Output of a DFT surrogate for real and hypothetical materials (not calculations):

| crystal | space group | method | CBM effective mass [m_0] |
|---|---|---|---|
| LaInS2 | R-3m, No. 166 | ML-r²SCAN+rVV10 | 1.18 |
| tP4-B2CO | - | ML-DFT-r2SCAN | 0.36 |
| Sr2InRuO6 | Fm-3m | ML-DFT-r2SCAN | 2.18 |
| Pt2SeS | P-4m2, No. 115 | ML-DFT-r2SCAN | 0.69 |